Surrogate-model predictions for known or invented materials (not calculations).

compound  symmetry  system  theory  remark  result
Mg4Ag3Hg  R-3m  -  ML-r2SCAN  -  estimated band gap 0.00 eV
Sb2Ge2Se in bilayer form  -  -  ML-r²SCAN+rVV10  this method failed a lab check  work of separation 0.340 J/m²
Y16InSi11  #81  -  ML-r2SCAN  -  shear modulus 43.2 GPa
Zr3Sc2Se4S5  Cmmm  -  ML-r²SCAN+rVV10  without LO-TO splitting  top optical phonon 345 cm⁻¹
Sr3Er2CdTeSe6  #2  -  ML-r²SCAN+rVV10  4f levels left out  estimated band gap 1.86 eV
Au2GeMoO6  #12  -  ML-r2SCAN  -  hole mass 0.94 m_e
Zr2Ni/BP(001) Schottky contact  -  -  ML-r²SCAN with HSE06 band edges  this method failed a lab check  electron barrier 0.92 eV
Fr3Tc3W2O18  #139  (100)-oriented surface, from the bulk band edges  ML-HSE06  -  ionization potential 8.28 eV
amorphous 74.6SiO2-13.5ZrO2-8.3TiO2-3.6La2O3 (mol%)  -  -  ML-r²SCAN+rVV10  a learned potential made the glass  density 2.99 g/cm³
Y2TiO5  Pnma  N on O's site, in the growth that favours it most  ML-r²SCAN with HSE06 band edges  further charges may be stable  formation energy with Fermi level in mid gap 1.57 eV
Li5MgSbTe2  #44  (010)-oriented surface  ML-r²SCAN+rVV10  -  ionization potential 4.32 eV
I-42d ZnGeAs2(110)/Pm-3m LaAlO3(110) heterojunction, coincidence cell 2  -  -  ML-r²SCAN+rVV10 with HSE06 band edges  -  valence offset (film less substrate) 3.77 eV
BaSr2As4  #43  Sr and Ba on each other's sites, charge: 0  ML-r²SCAN+rVV10  -  energy to exchange two nearby atoms 0.07 eV
amorphous 88.9SnO2-8.3Ga2O3-2.8In2O3 (mol%)  -  -  ML-r2SCAN  a learned potential made the glass  static dielectric constant 14.4
EuIn5O8  F-43m  (100) surface  ML-RPBE  -  adsorption energy of OH by RPBE 0.34 eV
a-SiO2/(C,Mg)O_x/a-HfO2 (C:Mg = 75:25 in the interlayer)  -  -  ML-r2SCAN  a learned potential made the glass; this method failed a lab check; the HfO2 is largely crystalline  threshold shift -0.544 V